Surrogate-model predictions

ML-predicted DFT-r2SCAN gives Mg migration by the vacancy mechanism in TaC in Fm-3m (rock-salt, on Ta's site, paired with a vacancy of Ta) a migration barrier of 4.64 eV. estimated DFT-HSE06 gives a Ga–Mn defect pair (Ga_Hf–Mn_i) in HZO in Pc (ordered alloy structure) (remark: shallow levels aren't counted) a (-2/-1) level relative to the valence band maximum of 4.7 eV.